Task: estimate the ML-DFT (r2SCAN) result for tetragonal Hf1 Si1 V1 (No. 139).
Answer: vibrational free energy (1000 K) -306 meV/atom

Task: estimate the ML-DFT (r2SCAN) result for YNb6FeSi4 (P-3m1).
Answer: vibrational free energy (1000 K) -319 meV/atom